Estimates, from a fitted model

For each compound: ML-estimated band-gap energy [eV]; ML-estimated bulk modulus K [GPa]; ML-estimated total thermal conductivity [W/(m K)]
Li₀.₁₆Rb₀.₈₄PSe₂ 1.97 15.9 0.8
K0.7S0.3MgBi 0.32 26.7 1.8
Cu₂GePtS₃.₄Se₀.₆ 1.44 85 2.1
SrZnAsCl [P4/nmm] 1.64 46.1 1.7
CsPrSe2 2.92 35.6 1.5
Tl2ZnGeSe4 1.49 27.9 0.53
CsMgSb 1.02 19.9 2.3
Ba₂ScIn₀.₂Ga₀.₈Te₅ 1.05 32.6 0.67